Rough figures, taken from calculations and perturbed at random

- polar orthorhombic HfO2, Ti_Hf substitutional defect directly beside Sc at a site normally held by Hf: approximate HSE06 pair binding energy (Sc_Hf(-1) + Ti_Hf(-1) → Sc_Hf–Ti_Hf(-2)) -0.08 eV